Estimates, from a fitted model

# ML-estimated volume per atom [Å³]
Li3TeIO4: 15.0
Fe$_{3}$Os: 12.3
MgSiH$_{2}$Se$_{4}$: 22
BC7H5Cl2O2: 12.4
La$_{2}$Co$_{5}$N$_{3}$: 13.1
EuGe$_{4}$Ru$_{2}$: 18.0
CaNa$_{0.4}$Li$_{0.6}$GaN$_{2}$: 12.5
K$_{3}$Si$_{2}$Au$_{3}$: 27
K$_{2}$Zn$_{3}$H$_{6}$S$_{3}$O$_{16}$: 10.8
Na$_{7}$NF$_{5}$: 13.8
Ti4In [P63/mmc]: 17.9
Ag2AlIn5O10: 13.1
K3GdGe3O9: 16.1
Na$_{2}$Er$_{2}$B$_{2}$MoO$_{10}$: 11.9
Ca$_{6}$P$_{4}$W: 24
LaGaTl: 27
K4Re2Br10O: 31
triclinic BaSn$_{2}$F$_{6}$ [P$\bar{1}$]: 17.9
FeTe$_{2}$IO$_{5}$: 17.5
Mo$_{3}$Au$_{2}$Se$_{4}$: 19.9
Nb$_{3}$SF$_{7}$: 13.8
Li$_{2}$RhTl: 15.9
AgH$_{6}$Zr$_{6}$NO$_{4}$: 10.8
Rb$_{0.99}$Cs$_{0.01}$O$_{1.87}$: 21
cubic AgSe [F$\bar{4}$3m]: 23
Ta5Ag3B6O23: 11.6
tetragonal BaCa$_{3}$Sb$_{2}$O [I4mm]: 28
BaFe$_{3}$Si$_{2}$HO$_{9}$: 11.9
tetragonal ZrSnTe$_{0.92}$S$_{0.08}$ [P4/nmm]: 24
H8PtC6O2Br2: 12.4
Ba$_{6}$Na$_{2}$Nb$_{1.8}$Mo$_{0.2}$P$_{2}$O$_{17}$: 14.9
Dy$_{2}$NiB$_{4}$O$_{10}$: 9.3